Neither calculated nor measured, every value below is a machine-learned model's estimate of what the named method would find. Some random noise has been added.

Going by surrogate HSE06, the neutral-pair binding energy for one Al atom in an interstitial position adjacent to interstitial Cr in Ge (Fd-3m) should be 1.2 eV.
Within surrogate HSE06, the cumulative binding energy for the dopant-decorated vacancy InAs2V in silicon (remark: all defects neutral) comes to 5.6 eV.
Surrogate HSE06 pair dissociation energy (energy needed to split the neutral pair into isolated neutral defects) for one Cd atom in place of a host Si atom adjacent to the Co_i defect in SiGe, ordered as zinc blende (the real alloy is random): 1.54 eV.
In the case of germanium containing the vanadium-on-Ge substitution and one Si atom in place of a host Ge atom as nearest neighbours (remark: all defects neutral), the pair binding energy from surrogate HSE06 is 0.2 eV.
Going by surrogate HSE06, the interstitial binding energy (relative to the existing neutral cluster and a distant neutral interstitial, positive if bound) for the defect in Ge (Fd-3m) made by adding one Cu atom in an interstitial position to a vacant site bordered by four Te in substitutional positions should be 0.9 eV.
The table lists the surrogate HSE06 neutral complex binding energy for the first-neighbour pair formed by the Cl_i defect and substitutional Ba in germanium as 1.7 eV.
At the surrogate HSE06 level, the neutral complex binding energy for SiGe, ordered as zinc blende (the real alloy is random) containing Sc on the Si sublattice and the Cr_i defect as nearest neighbours is 1.36 eV.
For the defect in Ge (Fd-3m) made by adding an extra Cr atom between lattice sites to the vacancy-dopant cluster As3V, the interstitial detachment energy (cost of moving the added interstitial far from the cluster, all species neutral) at the surrogate HSE06 level of theory is 2.6 eV.
We consider an extra Sc atom between lattice sites and vanadium at a site normally held by Si in adjacent positions in the Si (Fd-3m) lattice, for which the surrogate HSE06 defect binding energy (pair and separate parts all uncharged, positive means bound) is 1.5 eV.
At the surrogate HSE06 level, the binding energy for the F_i defect in the first coordination shell of Bi at a site normally held by Ge in SiGe, ordered as zinc blende (the real alloy is random) (remark: all defects neutral) is about 1.54 eV.
For the neutral-pair binding energy of a defect pair in SiGe (F-43m) with substitutional Ta on the Si site next to Mg at a site normally held by Ge, surrogate HSE06 yields 2.9 eV.
